Estimates from a network trained on simulations (not calculations)

Crystal	Functional	Remark	Formation energy [eV/atom]
cobalt-gallium-boron metallic glass (49 at.% Co, 25 at.% Ga and 26 at.% B)	ML-DFT-r2SCAN	a learned potential made the glass	-0.04
amorphous Co60Hf17N23	ML-DFT-r2SCAN	a learned potential made the glass	-0.23
amorphous Ge76Ti10Si7La7 oxynitride with 7% N	ML-r²SCAN+rVV10	a learned potential made the glass	-1.99
a-Hf₁₇.₁Y₁₃.₃Si₇.₆O₄₇.₁N₁₄.₉	ML-r²SCAN+rVV10	a learned potential made the glass	-3.13
a-Si₀.₁₇₈C₀.₈₂₂:H (27 at.% H, ρ = 2.574 g/cm³)	ML-r²SCAN+rVV10	a learned potential made the glass	0.33
amorphous germanium-antimony-tellurium-sulfur (10 at.% Ge, 33 at.% Sb, 16 at.% Te and 41 at.% S)	ML-r²SCAN+rVV10	a learned potential made the glass	-0.14
amorphous germanium-tellurium-selenium (14 at.% Ge, 24 at.% Te and 62 at.% Se)	ML-r²SCAN+rVV10	a learned potential made the glass	-0.03
amorphous potassium-tellurium-sulfur (11 at.% K, 35 at.% Te and 54 at.% S)	ML-r²SCAN+rVV10	a learned potential made the glass	-0.04
amorphous germanium-antimony-tellurium-sulfur (4 at.% Ge, 5 at.% Sb, 37 at.% Te and 54 at.% S)	ML-r²SCAN+rVV10	a learned potential made the glass	0.06
amorphous arsenic-tellurium-selenium (28 at.% As, 39 at.% Te and 33 at.% Se)	ML-r²SCAN+rVV10	a learned potential made the glass	0.06
a-Ti₂₉.₇Zr₃.₇O₆₆.₇	ML-r²SCAN+rVV10	a learned potential made the glass	-3.34
a-Zr₁₃.₁Hf₉Ta₇.₇Si₂.₂O₆₇.₉	ML-r²SCAN+rVV10	a learned potential made the glass	-3.46
amorphous germanium-antimony-tellurium-selenium (5 at.% Ge, 67 at.% Sb, 12 at.% Te and 16 at.% Se)	ML-r²SCAN+rVV10	a learned potential made the glass	0.04
amorphous iron-niobium-boron (28 at.% Fe, 12 at.% Nb and 60 at.% B)	ML-DFT-r2SCAN	a learned potential made the glass	-0.10
amorphous Ta56La44 oxide	ML-r²SCAN+rVV10	a learned potential made the glass	-3.41
iron-titanium-silicon-boron metallic glass (49 at.% Fe, 31 at.% Ti, 5 at.% Si and 15 at.% B)	ML-DFT-r2SCAN	a learned potential made the glass	-0.13